Substitutional Si on the Ga site in GaAs (#216) (under the most favorable growth conditions for the defect) was studied in ML-r2SCAN+rVV10 with HSE06 band edges (remark: further charges may be stable), where its formation energy with Fermi level in mid gap equals 0.36 eV.
Cmcm TiSi2(021) on Pmn21 Cu2MgSiSe4(010) was studied in ML-r2SCAN+rVV10 with HSE06 band edges (remark: this method failed a lab check), where its electron barrier equals 1.02 eV.
glassy Ga₀.₁Se₀.₉ was studied in ML-r2SCAN with HSE06's shift (remark: a learned potential made the glass; this method failed a lab check), where its predicted Tauc gap equals 1.35 eV.
Within ML-r2SCAN+rVV10, LiScTe₂ (#160) (remark: without LO-TO splitting) is found to have a top optical phonon of 307 cm-1.
Within ML-DFT-HSE06, SrCa2P2O8 (R-3m) is found to have a predicted band gap of 7.42 eV.
Within ML-r2SCAN with HSE06 band edges, a film of Mg₂Y on SiGe(110) (remark: this method failed a lab check) is found to have an electron barrier of 0.55 eV.
Within ML-DFT-r2SCAN, Mg₅In₂Si₂(001) surface (#64) is found to have a surface energy of 0.69 J/m2.
K₂InCr₂HfTe₈(001) surface (#47) was studied in ML-DFT-r2SCAN, where its adsorption energy of O by r2SCAN equals 1.08 eV.